Estimates, from a fitted model

# ML-estimated band gap [electron-volts]; ML-estimated thermal conductivity κ [W/mK]; ML-estimated bulk modulus [GPa]; ML-estimated hardness [gigapascals]; ML-estimated energy of formation [eV/atom]
SnCuSe0.7N1.3: 0.82 5.8 98 4.2 -0.03
K2BaH4: 4.38 2.4 18.1 1.3 -0.42
KPHS3F: 3.95 1.0 13.0 1.1 -1.05
RbSN2F: 4.15 1.0 12.7 0.8 -0.78
Na0.5Ge0.25Sn0.75Pb1.75S4: 1.72 0.54 33.8 1.1 -0.59
Ba2TiAg2Se5: 1.01 0.43 42.8 1.7 -1.34
Bi3.97Sb0.03I3ClO4: 1.78 0.9 40.6 1.4 -1.07
KYGeSe4: 2.24 1.1 23.8 2.0 -1.29
NaH0.03F0.97: 10.84 12 46.6 0.61 -2.95
MnClO: 2.06 3.3 32.3 3.9 -1.70
Ba(AlSe2)2: 4.19 1.4 31.9 2.0 -1.56
CeHSb2O6: 2.64 1.8 76 6.2 -2.10
CeLiTeO: 2.16 2.2 55 3.6 -2.47
NaSrFeSi2O7 (#14): 2.87 2.5 90 6.9 -2.80
AgIn0.9Sn0.1O2: 2.99 3.5 128 4.5 -1.25
Cs3Ta2O11 (#14): 4.20 1.1 29.7 2.1 -1.89
Mn0.87Si0.13O: 3.96 2.9 134 5.7 -2.16
NaSmS1.92Se0.08: 3.33 2.3 45.1 2.1 -2.06
ordered ZnS0.25Se0.75: 2.78 6.8 68 1.6 -0.91
CuCo0.66Hf1.34S4: 0.89 1.4 73 3.8 -1.21
Ga2Zn0.8Mn0.2S4: 3.29 3.4 54 3.8 -0.98
Hg2P3I: 1.57 1.2 42.2 2.2 -0.15
ZnH2C2ClN3: 4.71 1.7 17.9 1.8 -0.14
In0.22Ga0.78As (#216): 1.11 11 69 5.9 -0.38